These calculated values have been blurred a little, so none is exact.

For Al on Ga's site next to N on O's site in β-Ga2O3 (C2/m) (remark: Al_Ga–N_O(+3) has rearranged away from the named sites), the approximate PBE0 pair binding energy ((Al_Ga-N_O)³⁺ formed from Al_Ga⁰ + N_O³⁺, isolated defects minus complex) is about -0.6 eV.
For the Al-on-Ga or Al-on-In substitutional defect at the interface of In0.5Ga0.5As on (001) InP (0.72·10¹⁴ at./cm²), approximate r2SCAN meta-GGA gives the segregation energy from bulk InP as -0.11 eV.
System: Fe interstitial migration in diamond-cubic C (Fd-3m, no. 227, net charge 0, unpaired electrons: 2); functional: approximate r2SCAN meta-GGA; three-dimensional migration energy: 1.3 eV.
The approximate HSE06 hybrid DFT prediction for the (0/1−) CTL below the CBM of a N atom occupying an O lattice site adjacent to a Ca atom occupying an Al lattice site in corundum (Al2O3) is about 5.53 eV.
With approximate r²SCAN+rVV10 with HSE06 band edges, the valence band lineup (Al2O3 measured from Bi2Se3) for a film of rhombohedral Al2O3(0001) on rhombohedral Bi2Se3(0001) is about -1.1 eV.
The approximate HSE06 + spin-orbit coupling prediction for the conduction band lineup (Al0.3125Ga0.6875Sb measured from AlAs0.125Sb0.875) of AlAs0.125Sb0.875/Al0.3125Ga0.6875Sb on GaSb(001) is about 0.1 eV.
System: an interstitial K atom adjacent to a C atom occupying an O lattice site in low quartz (SiO2) (remark: C_O–K_i(+2) may not be converged); functional: approximate HSE06 hybrid DFT; (2+/1+) CTL above the VBM: 1.88 eV.
Based on approximate r²SCAN with HSE06 band edges, the barrier height ΦBn for ZrNi3 in contact with AlN(000-1) (remark: this method failed its lab check) is estimated at about 2.8 eV.
For a vacant W site adjacent to a Mo atom occupying a W lattice site in 2H-WSe2, we find the approximate HSE06 hybrid DFT pair binding energy (Fermi energy at the valence band edge, isolated defects minus complex) to be 0.35 eV.
With the approximate r2SCAN meta-GGA functional, the metastable (0/1−) CTL above the VBM for a Li atom occupying a Mg lattice site adjacent to a Ga atom occupying a Mg lattice site in MgO (Fm-3m, no. 225) works out to about 5.38 eV.
